| formula | method | interfacial dipole [eV] |
|---|---|---|
| Fm-3m Cs2GeF6(111) on Pna21 MgGeN2(100), fit 3 | ML-r2SCAN+rVV10 | -1.53 |
| P63/mcm Ti5Si3(0001) on R-3 Ba2BiSbO6(10-14) | ML-r2SCAN+rVV10 | -0.63 |